Learned estimates of DFT results for real and hypothetical materials (not calculations).

Hg2InO2(AlO3) (space group #55), (201) facet; ML-r²SCAN; ionization energy 6.2 eV
SrSnO3/Ba0.5Sr0.5HfO3 on PbZrO3(001); an ML model of a dielectric-dependent hybrid with spin–orbit coupling (remark: this method failed a lab check); ΔEv (SrSnO3 relative to Ba0.5Sr0.5HfO3) -0.1 eV
Sc3Rh (space group #74); ML-r²SCAN; predicted energy band gap 0.0 eV
Ga2AlN3 (space group #44), vanadium-for-Ga substitution; ML-DD-RSH-CAM (remark: further charges may be stable); transition level ε(1+/0) measured from the VBM 2.1 eV